Within ML-HSE06 with spin–orbit coupling, the Ge–Ge0.46875Si0.53125 heterointerface, (001) orientation, at the in-plane lattice constant of Si0.625Ge0.375 (remark: this method failed a lab check) is found to have a CBO (Si0.53125Ge0.46875 relative to Ge) of -0.2 eV.